# Learned estimates of DFT results for materials that may not exist (not calculations)

With ML-r2SCAN with HSE06 band edges, we obtain for substitutional C on the O site in GeO2 (germanium oxide) in Pbcn (remark: further charges may be stable) a (0/1−) CTL above the VBM of 3.03 eV.

Calculations on substitutional B on the O site in LaInO3 (lanthanum indium oxide) in Pnma with ML-HSE06 hybrid DFT (remark: further charges may be stable) yield a (0/1−) CTL above the VBM of 3.32 eV.